Values estimated by a neural network for materials that may not exist.

[ML-HSE06] Na5PH2 (#5): predicted band gap = 1.69 eV
[ML-HSE06] Ti12RuGe8Si3 (C2/m): predicted band gap = 0.00 eV
[ML-DD-r2SCANH with spin-orbit coupling] AgAuCr2Se4 (P-6m2): predicted band gap = 1.31 eV
[ML-G0W0 with spin-orbit coupling] Zr8O15 (#25): predicted band gap = 1.73 eV
[ML-HSE06] TiO(SO4) (#15): predicted band gap = 4.32 eV
[ML-HSE06] Mg4FeMnO8 (#123): predicted band gap = 0.21 eV
[ML-HSE06+D3] SiAs2Se7 (#14): predicted band gap = 2.14 eV
[ML-HSE06] K4Pu3S10 (#107): predicted band gap = 0.05 eV